Predictions of a model fitted to DFT:

At the ML-r2SCAN meta-GGA level, Hf4Ir5Ga [P4/mmm] shows a luminous transmittance T_lum for a 10 nm thin film of 30.7 %.